Task: estimate the ML-r2SCAN meta-GGA result for melt-quenched amorphous Se91Ba9 (remark: a learned potential made the glass).
Answer: static dielectric constant 10.6

Q: What does ML-HSE06 with spin–orbit coupling give for the AlAs1−xSbx (x = 0.8125)–AlxGa1−xSb (x = 0.875) heterointerface, (001) orientation, at the in-plane lattice constant of GaSb (remark: this method failed a lab check)?
A: The hole barrier from the first layer into the second is -0.15 eV.

Q: What does ML-r2SCAN and HSE06 give for SrAgO2(O2) (P-1)?
A: The static dielectric constant is 9.1.

Q: What does ML-r2SCAN+rVV10 with HSE06 band edges give for Pnma PbBr2(001) on Pnnm InS(100)?
A: The valence offset (film less substrate) is -0.13 eV.

Task: estimate the ML-r2SCAN meta-GGA result for a neutral O monovacancy (V_O) in LiSr3NbO6 (R-3c) (oxygen-rich environment).
Answer: formation energy 6.51 eV

Task: estimate the ML-r2SCAN+rVV10 result for melt-quenched amorphous C0.81H0.19 (mass density 2.259 g cm⁻³) (remark: a learned potential made the glass).
Answer: Young's modulus 273 GPa

Q: What does ML-r2SCAN meta-GGA give for K6SrFe2Se6O23 (Pmc2_1)?
A: The mean linear thermal expansion at 300 K is 19.9 ppm/K.

Task: estimate the ML-r2SCAN meta-GGA result for Ca3Tb2In46Ni2Sn12 (Imm2).
Answer: formation energy -0.12 eV/atom

Task: estimate the ML-r2SCAN, quasi-harmonic to first order result for Zr2TiO6 (Fddd).
Answer: mean linear thermal expansion at 300 K by r2SCAN 5.1 10⁻⁶/K

Q: What does ML-r2SCAN+rVV10 give for melt-quenched amorphous S49Se34Si17 (remark: a learned potential made the glass)?
A: The Young's modulus is 10.6 GPa.

Q: What does ML-r2SCAN+rVV10 give for the (100) face of MoN2 (Fd-3m)?
A: The ionization potential is 5.89 eV.

Q: What does ML-r2SCAN+rVV10 give for K2Be2Sn3Br8Cl4 (P-1)?
A: The formation energy is -1.34 eV/atom.

Q: What does ML-r2SCAN meta-GGA give for RbZr2(AsO4)3 (P2/c)?
A: The formation energy is -2.26 eV/atom.

Q: What does ML-HSE06 hybrid DFT give for Ta3Se (I-4)?
A: The estimated band gap is 0.00 eV.

Task: estimate the ML-r2SCAN meta-GGA result for CrFe on amorphous HfSiO4 (remark: a learned potential made the glass).
Answer: unrelaxed work of separation 1.73 J/m²

Q: What does ML-r2SCAN meta-GGA give for CaMg15C8 (F-43m)?
A: The electron effective mass is 0.29 m_e.

Task: estimate the ML-r2SCAN meta-GGA result for amorphous Si21Te51Se28 (remark: a learned potential made the glass).
Answer: static dielectric constant 12.6

Q: What does ML-r2SCAN meta-GGA give for the (010) face of Ba6Ag3Pd5 (Cm)?
A: The surface energy is 0.58 J/m2.

Task: estimate the ML-DD-RSH-CAM result for a F monovacancy (V_F) in LaOF (P6_3/mmc) (remark: further charges may be stable).
Answer: transition level above valence band (+1/0) 5.65 eV

Q: What does ML-r2SCAN+rVV10 with HSE06 band edges give for a Co2MnGa(110)/Li3TaO4(001) Schottky contact (remark: this method failed a lab check)?
A: The electron barrier is 2.28 eV.

Task: estimate the ML-r2SCAN meta-GGA result for the (110) face of Na2MgGeO4 (Pc) (from the bulk band edges).
Answer: ionization potential 5.91 eV

Task: estimate the ML-r2SCAN+rVV10 with HSE06 band edges result for a Fe(111)/t-HfO2(101) Schottky contact (remark: this method failed a lab check).
Answer: electron barrier 2.06 eV

Task: estimate the ML-r2SCAN with HSE06's shift result for amorphous Ge22Si6Se72 (remark: a learned potential made the glass; this method failed a lab check).
Answer: estimated Tauc gap 1.73 eV

Task: estimate the ML-r2SCAN meta-GGA result for Zn2YAg5Se6 (C2/m).
Answer: bulk modulus 55 GPa